Estimates for ideal, clean interfaces

## B₆O(01-12) (R-3m) with a LaRu₂(110) (Fd-3m) overlayer
ML-estimated r2SCAN+rVV10 results
remark: this method failed a lab check: work of separation
work of separation: 3.56 J/m²

## CdBr₂(0001) (P6₃mc) with a V₃Sn(100) (Pm-3n) overlayer
ML-estimated r2SCAN+rVV10 results
remark: this method failed a lab check: work of separation
work of separation: 0.62 J/m²